Estimated by a model fitted to DFT

Within ML-estimated r²SCAN+rVV10, CuAl2(101) on a Ba3As2O8(01-12) substrate (remark: this method failed a lab check: work of separation) is found to have a work of separation of 1.1 J/m².

Within ML-estimated r²SCAN+rVV10, HfN(100) on a BAsO4(100) substrate (remark: this method failed a lab check: work of separation) is found to have a work of separation of 2.3 J/m².

Ag(111) on a K2SO4(100) substrate was studied in ML-estimated r²SCAN+rVV10 (remark: this method failed a lab check: work of separation), where its work of separation equals 0.2 J/m².

Ni2Si(100) on a Pt(111) substrate was studied in ML-estimated r²SCAN+rVV10, where its work of separation equals 4.2 J/m².

Within ML-estimated r²SCAN+rVV10, Hf(10-10) on a CaO(100) substrate (remark: this method failed a lab check: work of separation) is found to have a work of separation of 1.4 J/m².

the RuO2(110)/Cu3Au(111) interface was studied in ML-estimated r²SCAN+rVV10 (remark: this method has passed no lab check, and failed one on pairs that react), where its work of separation equals 1.7 J/m².

the V-terminated V3Si(111)/Ga(010) interface was studied in ML-estimated r²SCAN+rVV10 (remark: this method has passed no lab check, and failed one on pairs that react), where its work of separation equals 3.7 J/m².

Within ML-estimated r²SCAN+rVV10, Pb(111) on La-ended La2SiO5(010) (X1 oxyorthosilicate structure) (remark: this method failed a lab check: a work of adhesion's change between two substrates) is found to have a work of separation of 0.6 J/m².

Within ML-estimated r²SCAN+rVV10, Ti5Al2C3(0001) on a Rb2PtC2(10-10) substrate (remark: this method failed a lab check: work of separation) is found to have a work of separation of 0.4 J/m².

Within ML-estimated r²SCAN+rVV10, the C-terminated W2C(110)/Ta(110) interface (remark: this method has passed no lab check, and failed one on pairs that react) is found to have a work of separation of 4.7 J/m².

Within ML-estimated r²SCAN+rVV10, the N-terminated MoN(11−20)/Pt(001) interface (remark: this method has passed no lab check, and failed one on pairs that react) is found to have a work of separation of 2.4 J/m².

Ag2BaGeS4(100) on a Sr2NI(0001) substrate was studied in ML-estimated r²SCAN+rVV10, where its work of separation equals 0.6 J/m².